Approximate values from a learned model (not simulated directly):

[ML-r2SCAN+rVV10] Fm-3m Al(110) on Pm-3m LiTl(111) (remark: this method failed a lab check): interfacial work of separation = 1.35 J/m²